Properties predicted by machine learning for materials that may not exist

Q: What does ML-HSE06 + SOC give for Al0.5625Ga0.4375P/AlAs0.25P0.75 on Ge(110) (remark: this method failed a lab check)?
A: The valence band lineup (Al0.5625Ga0.4375P measured from AlAs0.25P0.75) is 0.15 eV.

Task: estimate the ML-r²SCAN with HSE06 band edges result for Ni4B3/Si(100), with Ge segregated at the interface (remark: this method failed a lab check).
Answer: Ec − EF at the interface 0.53 eV

Task: estimate the ML-r²SCAN with HSE06's shift result for amorphous Ge29As17Sb11Sn43 (remark: a learned potential made the glass; this method failed a lab check).
Answer: estimated E_Tauc 0.27 eV

Task: estimate the ML-r2SCAN meta-GGA result for the (001) Ni2LiP surface [No. 82].
Answer: γ_surf 1.34 J/m^2

Q: What does ML-r²SCAN+rVV10 give for Y(0001) on Al-ended Ti2AlN(0001) (211 MAX structure) (remark: this method failed a lab check)?
A: The work of separation W_sep is 2.68 J/m^2.

Q: What does ML-HSE06 hybrid DFT give for Cs5CeU2F18 [No. 6]?
A: The estimated VBM–CBM gap is 2.85 eV.

Q: What does ML-r2SCAN meta-GGA give for Sr2Ir2In3Al [No. 8]?
A: The bulk modulus K is 59 GPa.

Q: What does ML-r2SCAN meta-GGA give for Au2GeV2Se4 [P3m1]?
A: The formation energy per atom is -0.47 eV/atom.

Task: estimate the ML-r²SCAN+rVV10 with HSE06 band edges result for the MoSe2 monolayer/ZrSiS interface (remark: this method failed a lab check).
Answer: Ec − EF at the interface 1.06 eV

Q: What does ML-r²SCAN with hybrid band edges give for a-Si0.9Sc0.1O1.95 on a 4H-SiC substrate (remark: a learned potential made the glass; this method failed a lab check)?
A: The conduction-edge offset (barrier for electrons) is 2.94 eV.

Q: What does ML-r2SCAN meta-GGA give for the (10-2) Sc4Mg3Si2 surface [No. 10]?
A: The γ_surf is 1.10 J/m^2.

Task: estimate the ML-r2SCAN meta-GGA result for Pb7SiO16 [Immm].
Answer: unscreened plasma frequency 0.78 eV

Task: estimate the ML-r2SCAN meta-GGA result for Co/GaN(0001).
Answer: interface energy E_int 2.78 J/m^2

Task: estimate the ML-r²SCAN+rVV10 result for the (001) FrIn5Te8 surface [No. 111] (from the bulk band edges).
Answer: valence band maximum below the vacuum level 3.31 eV

Task: estimate the ML-r²SCAN+rVV10 with HSE06 band edges result for β-PbF2(111) contacted by orthorhombic TiSi(001) (remark: this method failed a lab check).
Answer: Ec − EF at the interface 1.58 eV

Q: What does ML-r2SCAN meta-GGA give for Ba2ZnSn [P21/m]?
A: The estimated VBM–CBM gap is 0.00 eV.